Surrogate-model predictions

Q: What does ML-predicted HSE06 give for the In_Ga-Nb_Ga complex in wurtzite GaN?
A: The binding energy in the neutral charge state is 0.08 eV.

Q: What does estimated HSE06 give for Ca on Al's site next to Fe on Al's site in sapphire (Al2O3) (remark: shallow levels aren't counted)?
A: The location of ε(-1/-2) above the valence band edge is 4.8 eV.